At the ML-r2SCAN+rVV10 level, Sr3MgP (space group P21/m) shows an elastic constant C$_{12}$ of 14 GPa.
At the ML-r2SCAN meta-GGA level, FAu$_{5}$Ge$_{2}$ (space group No. 71) shows a ρλ of 16.1 ×10⁻¹⁶ Ω m².
At the ML-r2SCAN+rVV10 level, Cs$_{2}$CoO$_{2}$ (space group No. 55) shows an estimated minimum direct band gap of 1.84 eV.
According to ML-r2SCAN meta-GGA, Sr$_{2}$Au$_{7}$Ge (space group No. 187) has an unscreened plasma energy of the conduction electrons of 4.41 eV.
According to ML-r2SCAN+U shifted to the HSE06 gap, CsRbNaScF6 (space group Cmce) has a photovoltaic efficiency limit of a 0.5 μm film from direct optical transitions of 0.0 %.
According to ML-r2SCAN+U and HSE06, PrBiFe$_{2}$O$_{6}$ (space group No. 146) has an unsigned hydrostatic piezo coefficient d$_{h}$ of 15.72 pC/N.
According to ML-r2SCAN meta-GGA, Sc2TiO5 (space group Cmc21) has an electron DOS mass m$_{de}$ of 8.6 m_e.
At the ML-r2SCAN+U+rVV10 and HSE06 level, K3NaMgI6 (space group R-3c) shows a frequency of the highest polar LO mode of 228 cm⁻¹.
At the ML-DD-r2SCANH level, LiBaCeTe$_{3}$ (space group No. 63) shows a DD-r2SCANH minimum direct gap minus fundamental gap of 0.078 eV.
At the ML-r2SCAN with spin–orbit coupling level, Li$_{11}$ThP$_{5}$ (space group No. 8) shows a spin splitting of the valence band of 1.87 meV.
At the ML-r2SCAN+rVV10 level, an orthorhombic SrSn (111)/orthorhombic PbZrO$_{3}$ (100) junction shows a minimum distance across the interface d$_{min}$ of 2.36 Å.
According to ML-r2SCAN meta-GGA, Na$_{3}$AlF$_{8}$ (space group No. 1) has an amorphous limit of the lattice thermal conductivity of 1.00 W/m-K.
According to ML-r2SCAN+U, Ag$_{2}$MnF$_{8}$ (space group No. 164) has a cell volume per atom of 13.0 A^3/atom.
At the ML-r2SCAN+rVV10 level, Fe$_{5}$N (space group No. 187) shows an average elastic wave velocity v$_{m}$ of 3.44 km/s.
At the ML-r2SCAN meta-GGA level, Y$_{2}$C$_{6}$B (space group No. 166) shows an average interband contribution to Im(ε) in the 800–2500 nm range of 8.0.
At the ML-r2SCAN with HSE06 band edges level, oxygen replacing nitrogen (ON) in Ba$_{2}$ZnN$_{2}$ (space group No. 139) (in the growth environment that most promotes this defect) (remark: further charges may be stable) shows a defect formation energy at the valence band maximum (q = 0) of 0.93 eV.